O4SeTi [P42mc] | ML-r2SCAN+rVV10 | me* 2.3 m_0
CdCl2PRa [P21/c] | ML-r2SCAN+rVV10 | me* 0.6 m_0
Ba4Ga2S5Te2 [P4/mbm] | ML-r²SCAN | me* 1.1 m_0
C10H16CdN6CoO2 [P-1] | ML-r2SCAN+rVV10 | me* 29 m_0
Ba4Ge2S3Te5 [P1] | ML-r2SCAN+rVV10 | me* 0.6 m_0
Ge2O6W [C2/m] | ML-r2SCAN+U | me* 2.4 m_0
SrYCuO4 [P21/c] | ML-r2SCAN+U | me* 1.7 m_0
Br5GaLiNa3 [I4/mmm] | ML-r2SCAN+rVV10 | me* 0.5 m_0